# Learned estimates of DFT results for known or invented materials (not first-principles results)

ML-DFT-r2SCAN run on Mn3Zn3S2O6 (C2/m), neutral O vacancy, O-rich finished: E_form = 3.52 eV
ML-DFT-r2SCAN run on K4Ag2Sn3Se6S3 (Cc), neutral Ag vacancy, Ag-rich chemical potentials finished: E_form = 1.01 eV
ML-DFT-r2SCAN run on Ba3FeSi67 (Pmm2), neutral Si vacancy, Si-rich chemical potentials finished: E_form = 1.78 eV
ML-DFT-r2SCAN run on V3ZnN (Pm-3m), neutral vanadium vacancy, V-rich chemical potentials finished: E_form = 1.99 eV
ML-DFT-r2SCAN run on WCo7 (P-6m2), neutral Co vacancy, Co-rich chemical potentials finished: E_form = 1.54 eV
ML-r2SCAN+U run on La3Co2Sb3O14 (R-3m), neutral La vacancy, La-rich finished: E_form = 12.18 eV
ML-DFT-r2SCAN run on La6MgGe2S14 (P3), neutral Ge vacancy, Ge-rich finished: E_form = 3.51 eV
ML-DFT-r2SCAN run on Cr6US8 (R-3), neutral U vacancy, U-rich finished: E_form = 3.30 eV
ML-DFT-r2SCAN run on RhBi2 (P21/c), neutral Rh vacancy, Rh-rich chemical potentials finished: E_form = 1.77 eV
ML-DFT-r2SCAN run on CaAl (Pm-3m), neutral Ca vacancy, Ca-rich finished: E_form = 1.49 eV
ML-DFT-r2SCAN run on Hg2CdSe2 (R-3m), neutral Cd vacancy, Cd-rich chemical potentials finished: E_form = 1.73 eV
ML-DFT-r2SCAN run on Nd2Ir3In9 (Cmcm), neutral Nd vacancy, Nd-rich finished: E_form = 3.14 eV
ML-DFT-r2SCAN run on W2Te3 (P21/m), neutral Te vacancy, Te-rich chemical potentials finished: E_form = 2.28 eV
ML-r2SCAN+rVV10 run on Y4AlInSe2 (P63/mmc), neutral Se vacancy, Se-rich chemical potentials finished: E_form = 4.92 eV
ML-DFT-r2SCAN run on Y2NiSiO6 (P21), neutral O vacancy, O-rich chemical potentials finished: E_form = 5.47 eV
ML-DFT-r2SCAN run on InGeF3 (P21), neutral Ge vacancy, Ge-rich chemical potentials finished: E_form = 1.29 eV
ML-DFT-r2SCAN run on Cs2CuAuH6 (I4/mmm), neutral Au vacancy, Au-rich chemical potentials finished: E_form = 1.32 eV
ML-DFT-r2SCAN run on Sr3SmGe6PPt8 (R-3m), neutral Pt vacancy, Pt-rich chemical potentials finished: E_form = 0.79 eV
ML-DFT-r2SCAN run on MgZrNiCu (F-43m), neutral Mg vacancy, Mg-rich finished: E_form = 1.55 eV
ML-DFT-r2SCAN run on Zr14CrSn4PdRu2 (P4/mmm), neutral Cr vacancy, Cr-rich chemical potentials finished: E_form = 1.13 eV
ML-DFT-r2SCAN run on Na2CeMnO4 (P2/m), neutral O vacancy, O-rich finished: E_form = 5.35 eV
ML-DFT-r2SCAN run on Pt2MnGe (I4/mmm), neutral Mn vacancy, Mn-rich chemical potentials finished: E_form = 0.76 eV
ML-DFT-r2SCAN run on Pb2HfGeO6 (I4/mcm), neutral Pb vacancy, Pb-rich chemical potentials finished: E_form = 4.29 eV
ML-r2SCAN+rVV10 run on P2AsSe2 (P42/mnm), neutral Se vacancy, Se-rich chemical potentials finished: E_form = 1.02 eV
ML-DFT-r2SCAN run on HfTi4N4 (C2/m), neutral N vacancy, N-rich chemical potentials finished: E_form = 3.70 eV
ML-DFT-r2SCAN run on Li4Ca3Be9Sn4S28 (P63), neutral Sn vacancy, Sn-rich chemical potentials finished: E_form = 2.82 eV
ML-r2SCAN+rVV10 run on Cs2ZnGeTe4 (C2/c), neutral Te vacancy, Te-rich chemical potentials finished: E_form = 1.02 eV
ML-DFT-PBEsol run on CaCe20Nb6N27 (Fm-3m), neutral N vacancy, N-rich finished: E_form = 2.25 eV
ML-DFT-r2SCAN run on MnS (P63mc), neutral Mn vacancy, Mn-rich finished: E_form = 4.14 eV
ML-DFT-r2SCAN run on Ba3Tm4O9 (R32), neutral O vacancy, O-rich chemical potentials finished: E_form = 6.64 eV
ML-r2SCAN+rVV10 run on Rb2Te3 (Immm), neutral Te vacancy, Te-rich finished: E_form = 0.78 eV
ML-r2SCAN+rVV10 run on In2Ge2S3 (I213), neutral Ge vacancy, Ge-rich finished: E_form = 0.92 eV